Surrogate-model predictions for known or invented materials.

Li2ZnSnS4 (space group I-4)
functional: ML-r2SCAN+rVV10
hole mass: 1.10 m_e

NaHfO(PO4) (space group Pnma)
functional: ML-r2SCAN meta-GGA
m_e*: 1.86 m_e

KTaO3/KxNa1−xTaO3 (x = 0.5) interface (substrate: SrSnO3(001))
functional: an ML model of a dielectric-dependent hybrid with spin–orbit coupling
remark: this method failed a lab check
conduction-band edge of the second layer above that of the first layer: 0.12 eV

SrPd2Tl2 (space group P21/m), (001) surface
functional: ML-r2SCAN meta-GGA
work function: 3.50 eV

P4/mcc NbTe4(100) on Fm-3m SrSe(100)
functional: ML-r2SCAN+rVV10 with HSE06 band edges
remark: this method failed a lab check
n-type Schottky barrier height: 2.46 eV

ordered Hg0.4Mg0.6O (space group Pc)
functional: ML-r2SCAN+rVV10
predicted E_gap: 1.03 eV

RbK2As (space group Fm-3m), 300 K
functional: ML-r2SCAN+rVV10
lattice contribution to thermal conductivity in the isotopically pure limit: 0.78 W/mK

SrPb2SSe2 (01-12) surface (space group P-3m1)
functional: ML-r2SCAN+rVV10
IP: 4.48 eV

Zn2InPH4 (space group Pmn2_1)
functional: ML-r2SCAN meta-GGA
ε_elec from r2SCAN: 5.78

Be2CoPd2 (110) surface (space group Pm-3m)
functional: an ML model of the study of adsorption in HSE06+D4 (starting from r2SCAN's structures)
H* adsorption energy ΔE_ads (hybrid DFT, HSE06+D4): -0.76 eV

K2TaF7 (space group C2/c)
functional: ML-r2SCAN meta-GGA
ΔE_f: -3.47 eV atom⁻¹

Cs4CrP2H6SeO16 (space group C2/m), neutral oxygen vacancy defect (Vac_{O}), O-rich
functional: ML-r2SCANh
E_form: 1.46 eV